Estimates, from a fitted model

compound | ML-estimated bulk modulus [GPa]
Cd0.88Be0.12Te 43.5
Pt0.61Pd0.39Te2 64
ScOs0.65Si3.35 144
Ca2NaCl5 23.3
MgNiSi0.98Ge0.02O4 147
Ti0.75H0.25N0.97 222
GaSiMo 168
ReC3O7 15.1
NiTi4P2 163
Sb0.7Bi0.3 38.8
In5Eu 39.2
GaNi4.69Sn0.31O7 195
Bi4V2Dy4Ca4O21 90
Li2Sr3K2S5 37.6
monoclinic DyO2H (P2_1/m, #11) 108
NbErS4 76